Surrogate-model predictions

At the ML-estimated HSE06 level, arsenic replacing phosphorus adjacent to nitrogen replacing phosphorus in zinc-blende indium(III) phosphide shows a binding energy for As<sub>P</sub><sup>×</sup> + N<sub>P</sub><sup>×</sup> → (As<sub>P</sub>–N<sub>P</sub>)<sup>×</sup> (energy cost of separating the pair) of 0.05 eV. According to surrogate HSE06, substitutional gallium adjacent to substitutional selenium in diamond (carbon) has a binding energy for Ga<sub>C</sub>′ + Se<sub>C</sub><sup>••</sup> → (Ga<sub>C</sub>–Se<sub>C</sub>)<sup>•</sup> (energy cost of separating the pair) of 2.5 eV. According to surrogate HSE06, La on Ga's site next to interstitial Cl in wurtzite GaN [P63mc] has a binding energy for Fermi level at the conduction band minimum (energy cost of separating the pair) of 0.56 eV. According to ML-estimated HSE06, N on Si's site next to Ni on Si's site in zinc-blende SiGe [F-43m] (an ordered alloy) has a binding energy for N<sub>Si</sub><sup>•</sup> + Ni<sub>Si</sub><sup>×</sup> → (N<sub>Si</sub>–Ni<sub>Si</sub>)<sup>•</sup> (energy cost of separating the pair) of 0.34 eV. At the ML-estimated HSE06 level, boron replacing tin adjacent to beryllium replacing tin in rutile stannic oxide [P4<sub>2</sub>/mnm] shows a binding energy for B<sub>Sn</sub>′ + Be<sub>Sn</sub>′′ → (B<sub>Sn</sub>–Be<sub>Sn</sub>)′′′ (energy cost of separating the pair) of -0.54 eV. At the surrogate HSE06 level, Sr on Zn's site next to interstitial S in zinc-blende ZnS [F-43m] shows a binding energy for neutral pair from neutral constituents (energy cost of separating the pair) of 0.26 eV. At the surrogate HSE06 level, magnesium replacing carbon adjacent to sulfur replacing carbon in 3C-silicon carbide [F-43m] shows a binding energy for Fermi level in the middle of the gap (energy cost of separating the pair) of 1.01 eV. According to ML-estimated HSE06, sulfur replacing oxygen adjacent to tantalum replacing gallium in β-gallia has a binding energy for S<sub>O</sub><sup>×</sup> + Ta<sub>Ga</sub><sup>•</sup> → (S<sub>O</sub>–Ta<sub>Ga</sub>)<sup>•</sup> (energy cost of separating the pair) of -0.24 eV. According to ML-predicted HSE06, aluminum replacing zirconium adjacent to silicon replacing zirconium in monoclinic zirconium oxide has a binding energy for neutral pair from neutral constituents (energy cost of separating the pair) of 0.79 eV. According to surrogate HSE06, substitutional aluminum adjacent to substitutional zinc in c-silicon has a binding energy for Al<sub>Si</sub>′ + Zn<sub>Si</sub><sup>×</sup> → (Al<sub>Si</sub>–Zn<sub>Si</sub>)′ (energy cost of separating the pair) of 0.89 eV. At the surrogate HSE06 level, Hf on Si's site next to K on Zr's site in ZrSiO4 [I41/amd] shows a binding energy for Fermi level at the valence band maximum (energy cost of separating the pair) of 0.1 eV. At the ML-HSE06 level, yttrium replacing germanium adjacent to the chlorine interstitial in argutite (germanium oxide) shows a binding energy for Fermi level in the middle of the gap (energy cost of separating the pair) of 0.94 eV. According to ML-HSE06, rhenium replacing aluminum adjacent to yttrium replacing aluminum in alpha-aluminium oxide [R-3c] has a binding energy for neutral pair from neutral constituents (energy cost of separating the pair) of 0.28 eV. At the estimated HSE06 level, germanium replacing calcium adjacent to hafnium replacing calcium in fluorite calcium fluoride shows a binding energy for Ge<sub>Ca</sub>′ + Hf<sub>Ca</sub><sup>•</sup> → (Ge<sub>Ca</sub>–Hf<sub>Ca</sub>)<sup>×</sup> (energy cost of separating the pair) of 1.97 eV. According to estimated HSE06, nitrogen replacing oxygen adjacent to tungsten replacing beryllium in wurtzite beryllia has a binding energy for N<sub>O</sub><sup>×</sup> + W<sub>Be</sub><sup>••</sup> → (N<sub>O</sub>–W<sub>Be</sub>)<sup>••</sup> (energy cost of separating the pair) of 2.79 eV. At the ML-estimated HSE06 level, interstitial Li next to interstitial vanadium (V, which isn't a vacancy) in zinc-blende CdTe [F-43m] shows a binding energy for Li<sub>i</sub><sup>•</sup> + vanadium<sub>i</sub><sup>×</sup> → (Li<sub>i</sub>–vanadium<sub>i</sub>)<sup>•</sup> (energy cost of separating the pair) of 0.18 eV. At the ML-estimated HSE06 level, titanium replacing gallium adjacent to the fluorine interstitial in zinc-blende gallium(III) arsenide [F-43m] shows a binding energy for Fermi level at the valence band maximum (energy cost of separating the pair) of 0.22 eV. According to surrogate HSE06, Al on Hf's site next to Mn on Hf's site in HfO2 [Pca21] has a binding energy for neutral pair from neutral constituents (energy cost of separating the pair) of 0.7 eV. According to ML-predicted HSE06, beryllium replacing lanthanum adjacent to the vanadium interstitial in hexagonal lanthanum(III) oxide has a binding energy for neutral pair from neutral constituents (energy cost of separating the pair) of 4.39 eV. According to ML-estimated HSE06, lanthanum replacing zinc adjacent to the potassium interstitial in zincite (zinc(II) oxide) has a binding energy for neutral pair from neutral constituents (energy cost of separating the pair) of -0.41 eV. At the ML-estimated HSE06 level, arsenic replacing nitrogen adjacent to a silicon vacancy defect in disilicon dinitride oxide (Si<sub>2</sub>N<sub>2</sub>O) [Cmc2<sub>1</sub>] shows a binding energy for As<sub>N</sub><sup>•</sup> + Vac<sub>Si</sub><sup>•</sup> → (As<sub>N</sub>–Vac<sub>Si</sub>)<sup>••</sup> (energy cost of separating the pair) of 5.88 eV. According to ML-HSE06, the hydrogen interstitial adjacent to the nickel interstitial in cubic indium sesquioxide has a binding energy for neutral pair from neutral constituents (energy cost of separating the pair) of 0.27 eV. According to ML-predicted HSE06, aluminum replacing titanium adjacent to indium replacing titanium in anatase titania has a binding energy for Al<sub>Ti</sub>′ + In<sub>Ti</sub>′ → (Al<sub>Ti</sub>–In<sub>Ti</sub>)′′ (energy cost of separating the pair) of -0.03 eV. At the surrogate HSE06 level, nickel replacing titanium adjacent to the potassium interstitial in tetragonal strontium titanium oxide shows a binding energy for Ni<sub>Ti</sub>′ + K<sub>i</sub><sup>•</sup> → (Ni<sub>Ti</sub>–K<sub>i</sub>)<sup>×</sup> (energy cost of separating the pair) of 0.25 eV.